Surrogate-model predictions

| formula | space group | case | functional | migration barrier [eV] |
|---|---|---|---|---|
| wurtzite BeO | P63mc, #186 | diffusion of the Y_Be-v_Be complex, charge state -1 | estimated r2SCAN | 2.48 |
| InP | - | diffusion of the Te_P-v_P complex, charge state 0 | ML-predicted HSE06 | 2.6 |
| polar orthorhombic HfO2 | Pca21, #29 | diffusion of the S_O-v_O complex, charge state -2 | ML-predicted r2SCAN | 3.27 |
| Ge | - | Ru_i diffusion, charge state +3 | ML-predicted r2SCAN | 0.96 |
| bixbyite Sc2O3 | Ia-3, #206 | diffusion of the Nb_Sc-v_Sc complex, charge state -1 | estimated r2SCAN | 3.39 |
| Nb | Im-3m | Fe migration by the vacancy mechanism, bcc, on Nb's site, paired with a vacancy of Nb | ML-r2SCAN | 1.14 |
| GaSb | - | Ti_i diffusion, charge state +2 | ML-estimated r2SCAN | 1.26 |
| cuprite Cu2O | Pn-3m, #224 | Co_i diffusion, charge state +1 | ML-r2SCAN | 0.64 |
| monoclinic ZrO2 | P21/c, #14 | W_i diffusion, charge state +4 | surrogate r2SCAN | 2.38 |
| zircon-type HfSiO4 | I41/amd, #141 | Mo_i diffusion, charge state +1 | surrogate HSE06 | 0.83 |
| ordered crystalline ZnGaInO4 | P2/m, #10 | Al_i diffusion, charge state +1 | ML-r2SCAN | 1.25 |
| GeO2 | P3121 | Mn migration by the interstitial mechanism, α-quartz, charge +3 | ML-estimated r2SCAN | 0.36 |
| ZnSe | - | Si_i diffusion, charge state +4 | estimated r2SCAN | 1.86 |
| SiC | P63mc | I migration by the interstitial mechanism, 4H, charge +1 | surrogate r2SCAN | 1.74 |
| ZnS | F-43m | Sn migration by the vacancy mechanism, zinc-blende, on Zn's site, paired with a vacancy of Zn, charge 0 | estimated r2SCAN | 1.64 |
| GaAs | - | Si_i diffusion, charge state -2 | ML-estimated r2SCAN | 0.89 |
| bixbyite Y2O3 | Ia-3, #206 | Ar_i diffusion, charge state 0 | ML-estimated HSE06 | 1.4 |
| ZnTe | - | Mo_i diffusion, charge state +2 | ML-predicted HSE06 | 1.17 |
| bixbyite In2O3 | Ia-3, #206 | Mo_i diffusion, charge state +3 | ML-estimated r2SCAN | 1.75 |
| garnet Al5Y3O12 | Ia-3d, #230 | Br_i diffusion, charge state +3 | ML-estimated r2SCAN | 1.45 |
| ordered zincblende Si0.5Ge0.5 | F-43m, #216 | Be_i diffusion, charge state 0 | ML-predicted HSE06 | 0.72 |
| AlAs | F-43m | vanadium migration by the interstitial mechanism, zinc-blende, charge +2 | ML-r2SCAN | 1.68 |
| bulk 2H-WSe2 | P63/mmc, #194 | Ge_i diffusion, charge state +2 | surrogate HSE06 | 1.28 |
| Ga2O3 | C2/m | C migration by the interstitial mechanism, β-phase, charge -2 | estimated HSE06 | 1.65 |
| rhombohedral YOF | R-3m, #166 | Sb_i diffusion, charge state +3 | ML-predicted r2SCAN | 1.94 |
| tetragonal TiSrO3 | I4/mcm, #140 | Ge_i diffusion, charge state +2 | ML-HSE06 | 1.44 |
| β-Si3N4 | P63/m, #176 | Mn_i diffusion, charge state +1 | estimated r2SCAN | 0.31 |
| tetragonal SnO | P4/nmm, #129 | Br_i diffusion, charge state +1 | estimated r2SCAN | 0.67 |
| C | Fd-3m | Se migration by the vacancy mechanism, diamond-cubic, on C's site, paired with a vacancy of C, charge -1 | ML-r2SCAN | 8.61 |
| MgO | - | diffusion of the Te_O-v_O complex, charge state 0 | ML-r2SCAN | 4.66 |
| BN | F-43m | La migration by the vacancy mechanism, zinc-blende, on B's site, paired with a vacancy of B, charge -3 | ML-predicted r2SCAN | 3.84 |
| AlN | - | Pt_i diffusion, charge state +2 | ML-estimated HSE06 | 1.75 |